Estimates, from a fitted model

ML-estimated energy gap [electronvolts]
K3Er2Ag3Te6, 1.61
MnYbSe$_{2}$, 1.53
Mg$_{0.3}$Ca$_{0.7}$O, 6.79
SmRb$_{3}$I$_{6}$, 3.46
Ba$_{0.3}$Sr$_{0.7}$CuSbSe$_{3}$, 1.40
FeN$_{3}$O$_{9}$, 3.02
Al$_{4}$BaTe$_{7}$, 2.33
cubic Mg$_{2.55}$Ba$_{0.45}$CdTe$_{4}$ (F-43m, #216), 2.57
Cu$_{1.95}$ZnGe$_{0.37}$S$_{0.0384}$Si$_{0.6016}$Se$_{4}$, 1.71
Cr$_{2}$Ba$_{2}$As$_{8}$S$_{17}$, 1.32
B$_{0.97}$In$_{0.03}$PS$_{4}$, 3.14
SnRbP, 1.00
Tl6SeCl4, 2.10
MnYPO, 0.88
cubic Cu$_{1.8}$Zn$_{0.2}$O (Pn-3m, #224), 2.20
Zn$_{6}$Si$_{6}$Se$_{24}$H$_{12}$, 3.31